Task: estimate the ML-r2SCAN result for glassy SiHfON (23.1 at.% Si, 12.4 at.% Hf, 51.6 at.% O and 12.9 at.% N) (remark: a learned potential made the glass).
Answer: dielectric constant κ (static) 8.7